Estimates for ideal, clean interfaces

Crystal & Method & Remark & Result \\
\hline
TiSi$_2$ (010) [Cmcm]/cubic ZrO$_2$ (110) interface & ML-predicted r²SCAN+rVV10 & this method failed a lab check: work of separation & work of separation (WoS) 2.69 J/m2 \\
interface between In (101) and Ta$_3$N$_5$ (110) & ML-predicted r²SCAN+rVV10 & this method failed its lab check & interfacial cleavage energy 0.9 J/m2 \\
ZrW$_2$ (110)/Ni$_3$Se$_2$ (01-12) interface & ML-predicted r²SCAN+rVV10 & - & work of separation (WoS) 3.27 J/m2 \\
SrMoO$_4$ (112)/BaTiF$_6$ (10-10) interface & ML-predicted r²SCAN+rVV10 & - & work of separation (WoS) 0.57 J/m2 \\
GdVO$_4$ (110)/NaO (0001) interface & ML-predicted r²SCAN+rVV10 & - & work of separation (WoS) 1.01 J/m2 \\
TiAlN$_2$ (110) [rock salt (100)]/Co$_2$AlSi$_2$ (01-11) interface & ML-predicted r²SCAN+rVV10 & - & work of separation (WoS) 1.62 J/m2 \\
interface between Mo (110) and V-ended V$_3$Si (111) & ML-predicted r²SCAN+rVV10 & this method has passed no lab check, and failed one on pairs that react & interfacial cleavage energy 4.84 J/m2 \\
Al (100)/ScAuSn (100) interface & ML-predicted r²SCAN+rVV10 & this method failed a lab check: work of separation & work of separation (WoS) 2.12 J/m2 \\
R-3m PtTe(0001) on C2/m AlNbO4(110) & ML-predicted r²SCAN+rVV10 & this method failed a lab check: work of separation & work of separation (WoS) 0.36 J/m2 \\
interface between Ca (111) and MgGa$_2$O$_4$ (001) & ML-predicted r²SCAN+rVV10 & this method failed a lab check: a work of adhesion's change between two substrates & interfacial cleavage energy 1.48 J/m2 \\
Hf$_2$Te (001)/InGaSb$_2$ (100) [zincblende (110)] interface & ML-predicted r²SCAN+rVV10 & this method failed a lab check: work of separation & work of separation (WoS) 0.75 J/m2 \\
Mg (10-10)/RuB$_2$ (110) interface & ML-predicted r²SCAN+rVV10 & - & work of separation (WoS) 2.62 J/m2 \\
CoSn$_2$ (100)/MgWO$_4$ (010) interface & ML-predicted r²SCAN+rVV10 & this method failed a lab check: work of separation & work of separation (WoS) 0.34 J/m2 \\
Im-3m Ir3Ge7(110) on P63/mmc C(0001) & ML-predicted r²SCAN+rVV10 & - & work of separation (WoS) 0.44 J/m2 \\
Tb (0001)/AlN (10-10) interface & ML-predicted r²SCAN+rVV10 & this method failed a lab check: work of separation & work of separation (WoS) 2.53 J/m2 \\
W$_5$Si$_3$ (100)/BaHI (001) interface & ML-predicted r²SCAN+rVV10 & this method failed a lab check: work of separation & work of separation (WoS) 0.64 J/m2 \\
V (100)/AlB2-type YSi$_2$ (11-20) interface & ML-predicted r²SCAN+rVV10 & - & work of separation (WoS) 2.96 J/m2 \\
β-W (100)/TaC (100) interface & ML-predicted r²SCAN+rVV10 & - & work of separation (WoS) 3.93 J/m2 \\
R-3m Y2C(10-14) on Pnma SrTa2O6(001) & ML-predicted r²SCAN+rVV10 & this method failed a lab check: work of separation & work of separation (WoS) 1.93 J/m2 \\
CrB (111)/hexagonal La (0001) interface & ML-predicted r²SCAN+rVV10 & - & work of separation (WoS) 3.16 J/m2 \\
V$_5$Si$_3$ (100)/Os (10-11) interface & ML-predicted r²SCAN+rVV10 & - & work of separation (WoS) 5.93 J/m2 \\
I41md TaAs(001) on P4/mbm Hf3Si2(110) & ML-predicted r²SCAN+rVV10 & - & work of separation (WoS) 4.32 J/m2 \\
ErMg (110)/tetragonal MoO$_2$ (001) interface & ML-predicted r²SCAN+rVV10 & - & work of separation (WoS) 3.46 J/m2 \\
LaPt$_2$ (111)/hexagonal GaN (0001)A interface & ML-predicted r²SCAN+rVV10 & this method failed a lab check: work of separation & work of separation (WoS) 3.49 J/m2 \\